Estimates, from a fitted model

Columns: ML-estimated atomic volume Ω [Å³]; ML-estimated formation enthalpy [eV per atom]
Sr₂UAs₂O₁₀: 15.24 -2.62
USr₂Si₃: 25.3 -0.55
UH4N2: 9.70 -0.58
U₇H₂Li₂O₆: 14.08 -1.96
ThCoSi₂: 17.34 -0.76
UH₆NO₃F₆: 10.99 -1.87
UBrO: 21.8 -2.81
CsNpCuSe₃: 28.7 -1.35
PuGe: 23.1 -0.74
Pa₃TiO₉: 13.26 -3.78
Pr₂UAuI₂O₂: 25.1 -2.27
RbUBrO₃: 22.0 -2.81
UVFeO₇: 14.58 -2.55
Li2NpU3I5O25: 15.37 -1.87
Th3Sn5: 28.0 -0.62
ThPdGa: 21.0 -0.86
K₂UNb₆Cl₁₅O₃: 22.4 -1.97
U₃FeP₆Se₁₈S: 26.3 -0.65
ThCoAs: 19.65 -1.00
Ba₄ThN₄: 24.1 -1.06
Ba₈UO₈: 21.9 -2.87
Rb₂U₂WS₁₀: 26.9 -1.27
CKNpO₅: 15.02 -2.50
K₂ThTe₃S₁₂: 27.2 -0.64
AlH₂Th₂Br₃N: 21.5 -1.49
SmPaNi₂O₆: 11.59 -2.78
NpRh₂Ge₂: 17.35 -0.75
NaUAs2: 23.1 -0.85
BaSr₂UO₆: 16.63 -3.36
ThV₂Na₄O₉ [P1̄, no. 2]: 14.08 -2.68
Cs₂U₃Si₂O₁₄: 17.50 -3.13
Ac₀.₉₅Tm₀.₀₅Cl₃: 28.6 -2.87